crystal & symmetry & functional & remark & highest phonon wavenumber at q = 0 (without LO–TO splitting) [cm-1] \\
\hline
CoFeIn2O6 (cobalt iron indium oxide) & P3m1 & ML-r2SCAN+U & without LO-TO splitting & 682 \\
ZnTi2(P2S6)2 & C2 & ML-DFT (r2SCAN) & without LO-TO splitting & 612 \\